Crystal	Space group	System	Functional	Remark	Result
C9H10ClNO2	P-1, no. 2	-	ML-r2SCAN+rVV10	-	ΔH_f -0.24 eV/atom
Fe4CoGeB2	I4/mcm	(103) surface	ML-RPBE	-	energy of adsorption of CO (GGA-RPBE) -1.47 eV
Pm-3m PdCu3(111) on Pnnm OsSb2(010)	-	-	ML-r2SCAN+rVV10 with HSE06 band edges	this method failed a lab check	n-type SBH 0.07 eV
NbIr3/AlN (10-10) Schottky junction	-	-	ML-DFT-r2SCAN	-	interfacial energy σ 2.81 J/m^2
Ca8La8AlGa7Se32	Pmm2, no. 25	-	ML-r2SCAN+rVV10	-	valence-band hole effective mass 1.41 m₀
AgB4GaSe8	P-42m, no. 111	-	ML-r2SCAN and r2SCAN+rVV10	-	ε_s 9.0
Ta2Nb2In	C2/m	(101) surface	ML-DFT-r2SCAN	-	r²SCAN adsorption energy of O -2.77 eV
glassy 81SiO2-19GeO2 (mol%)	-	-	ML-r2SCAN+rVV10	a learned potential made the glass	formation energy relative to the pure elements -2.72 eV/atom
cubic Mg3P2 (100) with a hexagonal InGaO3 (0001) overlayer	-	-	ML-r2SCAN+rVV10 with HSE06 band edges	-	valence band offset (InGaO3 relative to Mg3P2) -2.89 eV
cubic Li2Se (110) with a rhombohedral IrF3 (01-12) overlayer	-	-	ML-r2SCAN+rVV10 with HSE06 band edges	-	valence band offset (IrF3 relative to Li2Se) 0.00 eV
CuPd (110)/rock salt-structured KBr (110)	-	-	ML-r2SCAN+rVV10	this method failed a lab check	ideal work of separation (W_sep) 0.61 J/m^2
Ca2Au4Al3Ge	P213, no. 198	neutral vacancy on the Ge sublattice, at the Ge-rich extreme	ML-DFT-r2SCAN	-	energy of formation 1.00 eV
ZrTa/a-ZrO2	-	-	ML-DFT-r2SCAN	a learned potential made the glass; this method failed a lab check	gate electrode EWF 3.75 eV
Sc3WGe(120)	Pmc21, no. 26	-	ML-DFT-r2SCAN	-	surface energy γ 1.50 J/m^2
Na2NiN	C2/m, no. 12	-	ML-DFT-r2SCAN	-	Drude plasma frequency 3.51 eV
glassy 80.2MgO-19.8Y2O3 (mol%)	-	-	ML-r2SCAN+rVV10	a learned potential made the glass	formation energy relative to the pure elements -3.19 eV/atom